Within ML-r2SCAN+rVV10, P43212 ZnP2 (001) deposited on Pnma Ni2Ge (100) (remark: this method failed a lab check) is found to have a W_sep of 2.01 J/m².
Within ML-HSE06 hybrid DFT, the Zr_La defect in cuspidine-type Ga2La4O9 (remark: further charges may be stable) is found to have a donor level (+/0) above Ev of 4.89 eV.
Within ML-r2SCAN+rVV10, the (211) surface of Na8SnSb4 [Fd-3m] is found to have a surface energy per unit area of 0.42 J/m².
Within ML-r2SCAN meta-GGA, the largely disordered SrNb–amorphous HfO2 interface, with 2 interfacial O atoms per nm² (remark: a learned potential made the glass; this method failed a lab check) is found to have a WF_eff of 3.30 eV.
Within ML-HSE06 + SOC, an In0.1875Al0.6875Ga0.125N/AlxGa1−xN (x = 0.5) heterostructure on ZnO(10−10) (remark: this method failed a lab check) is found to have an Ev(In0.1875Al0.6875Ga0.125N) - Ev(Al0.5Ga0.5N) of -0.05 eV.
A (011)-oriented surface of GaCr4V8Al3 [P-1] was studied in ML-r2SCAN+rVV10, where its work function φ equals 4.11 eV.
a CaZrO3/NaSbO3 heterostructure on KTaO3(001) was studied in an ML model of a dielectric-dependent hybrid + SOC (remark: this method failed a lab check), where its Ec(NaSbO3) - Ec(CaZrO3) equals -3.58 eV.
Within ML-r2SCAN+U, MoInSr2O6 [I4/mmm] is found to have an electron effective mass of 2.41 m₀.